Machine-learning estimates, not calculations

cubic VTc(111) on an orthorhombic W2C(101) substrate was studied in ML-r²SCAN+rVV10, where its work of separation equals 5.53 J/m2.